compound & space group & case & method & surface energy per unit area [J m⁻²] \\
\hline
YAgCs2I4Cl2 & R3m, #160 & (0001) face & ML-r²SCAN+rVV10 & 0.19 \\